# Values estimated by a neural network for possibly hypothetical materials (not calculations)

Formula	Space group	Method	Valence spin splitting [meV]
monoclinic NbC2H6TeCl5	No. 14	ML-r2SCAN+SOC	0.00
orthorhombic ordered K0.25Na0.75TlB2F8	No. 46	ML-r2SCAN+SOC	0.11
orthorhombic Al1 Co1 Se3	No. 62	ML-r2SCAN+SOC	0.00
Zn3P2S8	P-4n2	ML-r2SCAN+SOC	0.05
triclinic Cl15 H3 Sn3 Te2 Th1	No. 2	ML-r2SCAN+SOC	0.00
tetragonal Ca1 Li2 S4 Si1	No. 121	ML-r2SCAN+SOC	0.00
monoclinic As1 O6 Pb1 Ta1	No. 14	ML-r2SCAN+SOC	0.00
triclinic CuC3N2H4Cl3	No. 2	ML-r2SCAN+SOC	0.00